# Approximate values from a learned model for known or invented materials

At the ML-HSE06 level, amorphous Sc44Te56 (remark: a learned potential made the glass) shows an estimated band gap (tail states excluded) of 2.3 eV.
According to ML-HSE06, amorphous Sb oxynitride with 26% N (remark: a learned potential made the glass) has an estimated band gap including tail states of 2.6 eV.
According to ML-HSE06, amorphous Sb64Sc27Al9 oxynitride with 20% N (remark: a learned potential made the glass) has an estimated band gap including tail states of 3.1 eV.
According to ML-HSE06, amorphous As61Y39 oxynitride with 40% N (remark: a learned potential made the glass) has an estimated band gap including tail states of 3.5 eV.
At the ML-HSE06 level, amorphous Si<sub>0.63</sub>Ta<sub>0.25</sub>Mg<sub>0.12</sub>O<sub>1.09</sub>N<sub>0.61</sub> (remark: a learned potential made the glass) shows an estimated band gap including tail states of 3.5 eV.
At the ML-HSE06 level, amorphous La59As36Ta5 oxide (remark: a learned potential made the glass) shows an estimated band gap including tail states of 5.0 eV.
According to ML-r²SCAN+D3, amorphous As73S27 (remark: a learned potential made the glass) has an estimated band gap (tail states excluded) of 1.5 eV.
According to ML-r²SCAN+D3, amorphous Sb<sub>46</sub>Te<sub>42</sub>Ga<sub>12</sub> (remark: a learned potential made the glass) has an estimated band gap (tail states excluded) of 1.0 eV.
At the ML-HSE06 level, amorphous SiO<sub>2</sub>-Y<sub>2</sub>O<sub>3</sub> (27.4 mol% Y<sub>2</sub>O<sub>3</sub>, balance SiO<sub>2</sub>) (remark: a learned potential made the glass) shows an estimated band gap including tail states of 5.8 eV.
At the ML-HSE06 level, amorphous Te<sub>57</sub>Ge<sub>22</sub>S<sub>21</sub> (remark: a learned potential made the glass) shows an estimated band gap (tail states excluded) of 1.5 eV.
According to ML-HSE06, amorphous Si<sub>0.77</sub>Y<sub>0.23</sub>O<sub>1.72</sub>N<sub>0.11</sub> (remark: a learned potential made the glass) has an estimated band gap including tail states of 5.2 eV.
According to ML-r²SCAN+D3, amorphous Ga22S69Se9 (remark: a learned potential made the glass) has an estimated band gap (tail states excluded) of 1.5 eV.